Approximate values: calculated results with some random noise added.

The lowest energy found relative to the nearest pair (charge -1, 4.4 Å apart) obtained with approximate DFT (r2SCAN) for a tantalum substitutional on zirconium adjacent to a carbon substitutional on oxygen (Ta_Zr–C_O) in monoclinic zirconia is 0.84 eV.
The table lists the approximate DFT (r2SCAN) migration barrier (in all three dimensions) for chlorine diffusing interstitially in Ge (germanium) (charge state +1) as 1.90 eV.
The short answer is that the approximate hybrid DFT (HSE06) binding energy (positive if they attract) (Al_Ti(-1) + Sc_Ti(-1) → Al_Ti–Sc_Ti(-2)) for Al on Ti's site next to Sc on Ti's site in tetragonal SrTiO3 (I4/mcm) (remark: sensitive to the host's soft mode; the perfect host can distort, which the reference lacks) is -0.30 eV.
Based on approximate HSE06+SOC, the hole barrier from the first layer into the second for GaAs0.0625Sb0.9375/In0.25Ga0.75As0.5625Sb0.4375 on InAs(110) is estimated at about 0.12 eV.
What does approximate DFT (r2SCAN) give for the lowest energy found relative to the nearest pair (charge +4, 4.36 Å apart) of S on C's site next to S on C's site in 4H-SiC (P63mc) (remark: S_C–S_C(+4) may not be converged)? -0.46 eV.
Approximate DFT (r2SCAN) unrelaxed work of separation for the W3Sr/amorphous Al2O3 interface (remark: a learned potential made the glass): 2.0 J/m².
The approximate hybrid DFT (HSE06) prediction for the migration barrier (along [0 1 0]) of Ti migration by the vacancy mechanism in Ga2O3 (C2/m, β-phase, on Ga's site, paired with a vacancy of Ga, charge -2) is 2.8 eV.
The approximate hybrid DFT (HSE06) data give the segregation energy (from the interior of GaAs) for In0.5Ga0.5P on GaAs(001) with Cu incorporated interstitially at the interface (1.56×10¹⁴ per cm²) as about -0.12 eV.
The approximate hybrid DFT (HSE06) value of the segregation energy (from the interior of Ge) for Si0.5Ge0.5 on Ge(001) with a substitutional S impurity (Ge or Si site) at the interface (1.55×10¹⁴ per cm²) (remark: the alloy is an ordered stand-in) is about -0.22 eV.
